# Learned estimates of DFT results (not first-principles results)

Formula, Theory, Remark, Work of separation [J/m²]
TaB(010) on a NiSi₃P₄(100) substrate, ML-r2SCAN+rVV10, this method failed a lab check, 4.0
Li(100) on a SrTiO₃(100) substrate, ML-r2SCAN+rVV10, this method failed a lab check, 2.2